Neural-network predictions.

ML-DFT-r2SCAN run on tetragonal AgPd14Si (#123) finished: cohesive energy with spin-orbit coupling = 4.2 eV/atom
ML-r2SCAN+rVV10 shifted to the HSE06 gap run on trigonal CaInLiBr6 (#163) finished: estimated onset above band gap = 0.08 eV
ML-r2SCAN with HSE06's shift run on Ga0.64Ta0.3Sn0.06O1.83 glass (remark: a learned potential made the glass; this method failed a lab check) finished: refractive index at 633 nm = 1.95
ML-r2SCAN+U run on monoclinic Ti4ZnP6O24 (#15) finished: electron mass (along c) = 11 m_e